Surrogate-model predictions for real and hypothetical materials (not simulated directly).

| Crystal | Method | Remark | Work of separation [J m-2] |
|---|---|---|---|
| P21/c La2Si2O7(001)/P63mc AlP(10-10) interface | ML-r2SCAN+rVV10 | this method failed a lab check | 1.33 |